Task: estimate the ML-r²SCAN result for amorphous Zr<sub>0.35</sub>Al<sub>0.34</sub>Hf<sub>0.31</sub>O<sub>1.07</sub>N<sub>0.5</sub> (remark: a learned potential made the glass).
Answer: ε<sub>s</sub> 20.1

Q: What does ML-r²SCAN give for amorphous (ZnO)<sub>0.536</sub>(Y<sub>2</sub>O<sub>3</sub>)<sub>0.19</sub>(HfO<sub>2</sub>)<sub>0.274</sub> (remark: a learned potential made the glass)?
A: The ε<sub>s</sub> is 17.4.

Q: What does ML-r²SCAN give for amorphous Sr<sub>17</sub>Sb<sub>24</sub>Te<sub>59</sub> (at.%) (remark: a learned potential made the glass)?
A: The ε<sub>s</sub> is 31.9.

Q: What does ML-r²SCAN give for amorphous In<sub>22</sub>Se<sub>78</sub> (at.%) (remark: a learned potential made the glass)?
A: The ε<sub>s</sub> is 15.6.

Task: estimate the ML-r²SCAN result for amorphous (ZrO<sub>2</sub>)<sub>0.71</sub>(Ta<sub>2</sub>O<sub>5</sub>)<sub>0.213</sub>(Al<sub>2</sub>O<sub>3</sub>)<sub>0.077</sub> (remark: a learned potential made the glass).
Answer: ε<sub>s</sub> 20.2

Task: estimate the ML-r²SCAN result for amorphous SiO<sub>2</sub>–Bi<sub>2</sub>O<sub>3</sub>–Ga<sub>2</sub>O<sub>3</sub> (87.6 mol% SiO<sub>2</sub>, 8.4 mol% Bi<sub>2</sub>O<sub>3</sub>, 3.9 mol% Ga<sub>2</sub>O<sub>3</sub>) (remark: a learned potential made the glass).
Answer: ε<sub>s</sub> 5.68

Q: What does ML-r²SCAN give for amorphous (SiO<sub>2</sub>)<sub>0.724</sub>(SrO)<sub>0.195</sub>(Al<sub>2</sub>O<sub>3</sub>)<sub>0.054</sub>(Y<sub>2</sub>O<sub>3</sub>)<sub>0.027</sub> (remark: a learned potential made the glass)?
A: The ε<sub>s</sub> is 6.57.

Task: estimate the ML-r²SCAN result for amorphous ZrO<sub>2</sub>–La<sub>2</sub>O<sub>3</sub> (94.2 mol% ZrO<sub>2</sub>, 5.8 mol% La<sub>2</sub>O<sub>3</sub>) (remark: a learned potential made the glass).
Answer: ε<sub>s</sub> 24.3

Q: What does ML-r²SCAN give for amorphous ZrO<sub>2</sub>–HfO<sub>2</sub>–SiO<sub>2</sub> (75 mol% ZrO<sub>2</sub>, 14 mol% HfO<sub>2</sub>, 11 mol% SiO<sub>2</sub>) (remark: a learned potential made the glass)?
A: The ε<sub>s</sub> is 20.7.

Task: estimate the ML-r²SCAN result for amorphous (GeO<sub>2</sub>)<sub>0.583</sub>(Ta<sub>2</sub>O<sub>5</sub>)<sub>0.143</sub>(HfO<sub>2</sub>)<sub>0.274</sub> (remark: a learned potential made the glass).
Answer: ε<sub>s</sub> 10.9

Q: What does ML-r²SCAN give for amorphous SnO<sub>2</sub>–Sc<sub>2</sub>O<sub>3</sub> (90.1 mol% SnO<sub>2</sub>, 9.9 mol% Sc<sub>2</sub>O<sub>3</sub>) (remark: a learned potential made the glass)?
A: The ε<sub>s</sub> is 15.1.

Q: What does ML-r²SCAN give for amorphous HfO<sub>2</sub>–ZnO (88 mol% HfO<sub>2</sub>, 12 mol% ZnO) (remark: a learned potential made the glass)?
A: The ε<sub>s</sub> is 19.0.

Task: estimate the ML-r²SCAN result for amorphous Zr<sub>53</sub>Se<sub>21</sub>S<sub>26</sub> (at.%) (remark: a learned potential made the glass).
Answer: ε<sub>s</sub> 19.7

Q: What does ML-r²SCAN give for amorphous Si<sub>0.43</sub>B<sub>0.38</sub>Al<sub>0.19</sub>O<sub>1.49</sub>N<sub>0.15</sub> (remark: a learned potential made the glass)?
A: The ε<sub>s</sub> is 4.40.

Q: What does ML-r²SCAN give for amorphous (TiO<sub>2</sub>)<sub>0.492</sub>(GeO<sub>2</sub>)<sub>0.391</sub>(Bi<sub>2</sub>O<sub>3</sub>)<sub>0.117</sub> (remark: a learned potential made the glass)?
A: The ε<sub>s</sub> is 18.1.

Task: estimate the ML-r²SCAN result for amorphous Si54Al46 oxynitride with 9% N (remark: a learned potential made the glass).
Answer: ε<sub>s</sub> 6.07

Task: estimate the ML-r²SCAN result for amorphous Hf<sub>0.87</sub>Y<sub>0.09</sub>Al<sub>0.04</sub>O<sub>0.61</sub>N<sub>0.88</sub> (remark: a learned potential made the glass).
Answer: ε<sub>s</sub> 24.6

Q: What does ML-r²SCAN give for amorphous HfO<sub>2</sub>–TiO<sub>2</sub> (78 mol% HfO<sub>2</sub>, 22 mol% TiO<sub>2</sub>) (remark: a learned potential made the glass)?
A: The ε<sub>s</sub> is 21.0.

Task: estimate the ML-r²SCAN result for amorphous Si<sub>52</sub>Te<sub>11</sub>S<sub>37</sub> (at.%) (remark: a learned potential made the glass).
Answer: ε<sub>s</sub> 8.0

Q: What does ML-r²SCAN give for amorphous Sn74Zr16In10 oxide (remark: a learned potential made the glass)?
A: The ε<sub>s</sub> is 15.7.

Task: estimate the ML-r²SCAN result for a-Si₃₅.₈Zr₃.₁O₂₇.₅N₃₃.₆ (remark: a learned potential made the glass).
Answer: ε<sub>s</sub> 7.5

Q: What does ML-r²SCAN give for amorphous (WO<sub>3</sub>)<sub>0.73</sub>(SnO<sub>2</sub>)<sub>0.27</sub> (remark: a learned potential made the glass)?
A: The ε<sub>s</sub> is 10.7.

Q: What does ML-r²SCAN give for amorphous Zr33P14Te33Sb20 (remark: a learned potential made the glass)?
A: The ε<sub>s</sub> is 26.7.

Task: estimate the ML-r²SCAN result for amorphous Te62Al28La10 oxide (remark: a learned potential made the glass).
Answer: ε<sub>s</sub> 15.6

Q: What does ML-r²SCAN give for amorphous Zr46Si32Hf22 oxide (remark: a learned potential made the glass)?
A: The ε<sub>s</sub> is 14.3.

Q: What does ML-r²SCAN give for amorphous Sn35Ga24Al22Sb19 oxide (remark: a learned potential made the glass)?
A: The ε<sub>s</sub> is 12.7.

Q: What does ML-r²SCAN give for amorphous Zn78La22 oxide (remark: a learned potential made the glass)?
A: The ε<sub>s</sub> is 16.0.

Q: What does ML-r²SCAN give for amorphous (Al<sub>2</sub>O<sub>3</sub>)<sub>0.55</sub>(SrO)<sub>0.45</sub> (remark: a learned potential made the glass)?
A: The ε<sub>s</sub> is 9.5.

Q: What does ML-r²SCAN give for amorphous Hf<sub>0.7</sub>Si<sub>0.3</sub>O<sub>0.86</sub>N<sub>0.76</sub> (remark: a learned potential made the glass)?
A: The ε<sub>s</sub> is 18.3.

Task: estimate the ML-r²SCAN result for amorphous B80Co20 oxide (remark: a learned potential made the glass).
Answer: ε<sub>s</sub> 4.78

Q: What does ML-r²SCAN give for amorphous Ge<sub>18</sub>As<sub>45</sub>Se<sub>37</sub> (at.%) (remark: a learned potential made the glass)?
A: The ε<sub>s</sub> is 12.2.

Q: What does ML-r²SCAN give for amorphous Ge<sub>46</sub>Si<sub>48</sub>Te<sub>6</sub> (at.%) (remark: a learned potential made the glass)?
A: The ε<sub>s</sub> is 18.0.